Estimates for ideal, clean interfaces

{"compound": "I41/amd YSi2(001) on Fd-3m LaRu2(111)", "method": "ML-predicted r²SCAN+rVV10", "work of separation [J m⁻²]": 3.01}
{"compound": "hexagonal TiSe(101̄0) on top of tetragonal Na₄OI₂(001)", "method": "ML-predicted r²SCAN+rVV10", "remark": "this method failed a lab check: work of separation", "work of separation [J m⁻²]": 0.18}
{"compound": "Pnma Ni3B(010) on Pm-3m SrMg(111)", "method": "ML-predicted r²SCAN+rVV10", "work of separation [J m⁻²]": 3.06}
{"compound": "orthorhombic YSi(010) on top of tetragonal Bi₂O₂Se(101)", "method": "ML-predicted r²SCAN+rVV10", "remark": "this method failed a lab check: work of separation", "work of separation [J m⁻²]": 1.41}
{"compound": "Pd(111) on RuO2(101) (rutile structure)", "method": "ML-predicted r²SCAN+rVV10", "remark": "this method has passed no lab check, and failed one on pairs that react", "work of separation [J m⁻²]": 2.07}
{"compound": "cubic ZrRu(110) on top of monoclinic Ir₄Si₅(101̄)", "method": "ML-predicted r²SCAN+rVV10", "work of separation [J m⁻²]": 3.81}
{"compound": "cubic TiIr₃(100) on top of orthorhombic HfGe₂(001)", "method": "ML-predicted r²SCAN+rVV10", "work of separation [J m⁻²]": 4.42}
{"compound": "tetragonal CuMnAs(100) on top of orthorhombic GeSe(100)", "method": "ML-predicted r²SCAN+rVV10", "remark": "this method failed a lab check: work of separation", "work of separation [J m⁻²]": 0.99}
{"compound": "tetragonal TiGa₃(112) on top of orthorhombic HfGe₂(010)", "method": "ML-predicted r²SCAN+rVV10", "work of separation [J m⁻²]": 2.8}
{"compound": "tetragonal NbPd₃(001) on top of tetragonal V₈N(100)", "method": "ML-predicted r²SCAN+rVV10", "work of separation [J m⁻²]": 5.14}
{"compound": "cubic V₃Ge(100) on top of cubic LaTe(100)", "method": "ML-predicted r²SCAN+rVV10", "work of separation [J m⁻²]": 2.3}
{"compound": "hexagonal Sr(101̄0) on top of monoclinic Ir₄Si₅(001)", "method": "ML-predicted r²SCAN+rVV10", "work of separation [J m⁻²]": 2.22}
{"compound": "Pm-3m Ba3SnO(110) on P6/mmm NbB2(0001)", "method": "ML-predicted r²SCAN+rVV10", "work of separation [J m⁻²]": 1.46}
{"compound": "Pm-3m TmTl(111) on R-3 CaSnO3(0001)", "method": "ML-predicted r²SCAN+rVV10", "remark": "this method failed a lab check: work of separation", "work of separation [J m⁻²]": 1.98}
{"compound": "orthorhombic Y₃TaO₇(100) on top of cubic Ca₂Nb₂O₇(110)", "method": "ML-predicted r²SCAN+rVV10", "work of separation [J m⁻²]": 2.47}
{"compound": "Pnma NiGe(101) on I222 Ag2BaSnS4(010)", "method": "ML-predicted r²SCAN+rVV10", "remark": "this method failed a lab check: work of separation", "work of separation [J m⁻²]": 1.27}